Surrogate-model predictions

Compound, Case, Theory, Remark, Result
sinoite (Si2N2O), In on Si's site next to Sc on Si's site, estimated HSE06, shallow levels aren't counted, ε(+1/0) above the valence band maximum 0.26 eV
cubic Sc2O3, Y_Sc substitution beside Al on the Sc site, ML-estimated HSE06, -, reaction energy gain for Al_Sc(0) + Y_Sc(0) → Al_Sc–Y_Sc(0) 0.2 eV